compound	symmetry	theory	remark	highest zone-center phonon frequency [cm⁻¹]
Sr3As2P	P-62m	ML-r²SCAN+rVV10	without LO-TO splitting	372
Sb(HF2)F4	C2/m	ML-r²SCAN+rVV10	without LO-TO splitting	2506
nickel formate dihydrate (C2H6NiO6)	P21/c	ML-r²SCAN+U	without LO-TO splitting	3522
PbWO4	I41/a	ML-PBEsol+U	without LO-TO splitting	897